Rough figures, taken from calculations and perturbed at random.

If approximate HSE06 is used for a vacancy–H defect pair (V(Si)–Hᵢ) in diamond cubic Si (No. 227), the resulting pair binding energy for neutral defects (energy released on pairing) is 2.4 eV.
With exchange and correlation described by approximate r2SCAN (Ansatz, on a learned potential's structure, mesh ang: 32, spin orbit: True), the per-defect segregation energy for the iridium Σ5(310) boundary with an interstitial silicon impurity at site #1 is -1.16 eV.
What does approximate HSE06 give for the metastable (3+/2+) triple donor level above the valence band of C on O's site next to Y on Hf's site in HfO2 (Pca21) (remark: the host may rearrange around C_O–Y_Hf(+3))? about 3.10 eV.
For a system consisting of Gaᵢ diffusion in wurtzite BeO (No. 186, q=+1), the approximate HSE06 migration barrier in the (0 0 1) plane is 1.98 eV.
Approximate HSE06 + SOC band offset VBM(first layer) − VBM(second layer) for the Al₀.₅₆₂₅Ga₀.₄₃₇₅As₀.₆₈₇₅P₀.₃₁₂₅/Ge interface, (110) orientation, at the in-plane lattice constant of Ge: about -0.77 eV.
